compound & theory & remark & work of separation [J/m²] \\
\hline
P21/c La2Si2O7(011) on top of F-43m AlP(110) & ML-r2SCAN+rVV10 & this method failed a lab check & 1.03 \\
P4132 Mo3Al2C(110) on top of I4/mcm Ta2Al(211) & ML-r2SCAN+rVV10 & this method failed a lab check & 4.56 \\
Cmcm ZrSi2(001) on top of Pmc21 AlInN2(110) [wurtzite (10-10)], coincidence cell 2 & ML-r2SCAN+rVV10 & this method failed a lab check & 2.28 \\
Cm ScAl3N4(010) [wurtzite (11-20)] on R-3m SnSb2Te4(0001), fit 2 & ML-r2SCAN+rVV10 & this method failed a lab check & 0.41 \\
P63/mmc Zn(0001) on I41/amd Sn(110), fit 4 & ML-r2SCAN+rVV10 & this method failed a lab check & 1.02 \\
Fm-3m CaF2(111) on top of R-3m Bi2GeTe4(0001) & ML-r2SCAN+rVV10 & this method failed a lab check & 0.22 \\
Im-3m Li(111) on top of Pna21 MgSiN2(010) & ML-r2SCAN+rVV10 & this method failed a lab check & 1.72 \\
P4mm BaTiO3(100) on P4/mbm Nb3Si2(100) & ML-r2SCAN+rVV10 & this method failed a lab check & 2.52 \\
R-3c AlF3(01-12) on top of R-3c Cr2O3(0001) & ML-r2SCAN+rVV10 & this method failed a lab check & 0.88 \\
P2/c LuTaO4(11-1) on top of R-3 BaSnF6(10-10) & ML-r2SCAN+rVV10 & this method failed a lab check & 1.05 \\
P-31m Ta2N(10-10) on top of I4/mmm WSi2(001) & ML-r2SCAN+rVV10 & this method failed a lab check & 4.09 \\
Cmcm VB(010) on top of Im-3m K(100) & ML-r2SCAN+rVV10 & this method failed a lab check & 0.88 \\